Task: estimate the ML-r²SCAN+U+rVV10 result for Tl3VCl6 (P21/c, monoclinic).
Answer: electron effective mass 10.6 electron masses

Task: estimate the ML-r²SCAN+U result for CuNiHfO4 (P1, triclinic).
Answer: electron effective mass 5.6 electron masses

Task: estimate the ML-r²SCAN+rVV10 result for K2CaCoCl6 (P4mm, tetragonal).
Answer: electron effective mass 30 electron masses

Task: estimate the ML-r²SCAN, without spin-orbit coupling, over all directions result for ordered NaSn0.5Ge0.5S2 (I-42m, tetragonal).
Answer: electron effective mass 0.57 electron masses

Q: What does ML-r²SCAN+rVV10 give for Ga7P7H3Cl3 (Pmn21, orthorhombic)?
A: The electron effective mass is 0.43 electron masses.

Q: What does ML-r²SCAN+rVV10 give for ordered Cd0.875Zn0.125Te (F-43m, cubic)?
A: The electron effective mass is 0.103 electron masses.

Q: What does ML-r²SCAN+U give for AcMnSbO6 (P-31c)?
A: The electron effective mass is 6.8 electron masses.

Q: What does ML-r²SCAN, without spin-orbit coupling, over all directions give for BaNd2Te2N2 (C2/c, monoclinic)?
A: The electron effective mass is 0.62 electron masses.